Rough figures, taken from calculations and perturbed at random.

[approximate r2SCAN with HSE06 band edges] The hole barrier for a ZrRu/diamond(110) stack (remark: this method failed its lab check) is 0.94 eV.
According to approximate DFT-HSE06, the binding energy (positive if they attract) (Fermi level at the conduction band's bottom) for Si on Ga's site next to Si on Ga's site in CuAu-I ordered InGaAs2 (P-4m2, an ordered alloy) (remark: Si_Ga–Si_Ga(+2) can rearrange into a lower defect) equals -0.49 eV.
The table lists the approximate DFT-r2SCAN segregation energy (from the interior of Si) for Na as an interstitial at the interface of Si0.5Ge0.5 on Si(111) (1.95×10¹⁴ per cm²) (remark: the alloy is an ordered stand-in) as -0.27 eV.
Approximate DFT-HSE06 migration barrier (along [0 1 0]) for O-vacancy-assisted migration of O-site Cl in θ-aluminum oxide (charge state +3): about 2.54 eV.
Going by approximate r2SCAN (VASP, relaxed), the shift of the electron barrier for the S_Ge defect coordinated to 1 Ti and 3 Ge at site 3 in plane 1 of Ge/a-Ti0.50Ge0.50 junction sample 3 should be about -0.49 eV.
With approximate DFT-r2SCAN, the migration barrier (in all three dimensions) for migration of the Ti interstitial in bixbyite yttria (charge state +4) (remark: r2SCAN's barrier changed by -0.51 eV from the smaller supercell to the larger, so it may not be converged in the cell's size) is about 2.29 eV.
Checked the approximate HSE06 + SOC shift of the electron barrier for Se for Si in the film (site 5, with 6 Ti and 2 Si as neighbours) at a contact of amorphous Ti0.50Si0.50 on Si, wide sample 4 and got about 0.27 eV.
The predicted energy relative to the main interface site (in place of Si, in the interior of Si0.5Ge0.5) for zinc replacing germanium or silicon at the interface of Si0.5Ge0.5 grown on (001)-oriented germanium (1.55×10¹⁴/cm²) (remark: the alloy is an ordered stand-in), using approximate DFT-r2SCAN, is about 0.35 eV.
The approximate DFT-r2SCAN functional places the metastable transition level above valence band (-1/-2) for Na on Cd's site next to Na on Cd's site in zinc-blende CdTe (F-43m) at about 0.5 eV.
With the approximate r2SCAN (VASP, unrelaxed) functional, the segregation energy from the bulk for P_Si at the a-Ti0.50Si0.50/Si contact (plane 5, site 3, 4 Si neighbours, wide sample 3) works out to -0.1 eV.
At the approximate DFT-r2SCAN level, the solute-vacancy binding energy (positive if they attract) for Cu migration by the vacancy mechanism in Ni (Fm-3m, fcc, on Ni's site, paired with a vacancy of Ni) is about 0.1 eV.
According to approximate DFT-r2SCAN, the segregation energy (from the interior of Si) for a substitutional Mg impurity (Ge or Si site) at the Si0.5Ge0.5-on-Si(110) interface (1.19×10¹⁴/cm²) (remark: another sort of site lies lower; the alloy is an ordered stand-in) equals about -0.5 eV.
Our approximate DFT-r2SCAN estimate of the migration barrier (in all three dimensions) for migration of the Pd interstitial in gallium phosphide (GaP) (charge state 0) is about 1.33 eV.
The approximate DFT-HSE06 value of the binding energy (positive if they attract) (between neutral defects) for Zn on the Ga site adjacent to Zn on the Ga site (Zn_Ga–Zn_Ga) in gallium phosphide (GaP) is about -0.3 eV.
